Estimates, from a fitted model

Each compound, then its ML-estimated bulk modulus [gigapascals]
Zr2.18Ni2Sb0.82, 140
Na2CaS2O12H8, 34
HfNbTmTi, 90
Ba2YTaS6, 70
Cs2CoF5 [Pnma], 21
LaSn12Ru4, 100
GdFe2O4, 130
Cu13Si4, 140
LuMgAg, 65
InV, 110
HgZr2S5, 63
Na2RhO3, 90
SbP2, 39
CaCl2O6, 25
Na3Tb3SnTe6S, 33
Re0.08Cs0.92As, 15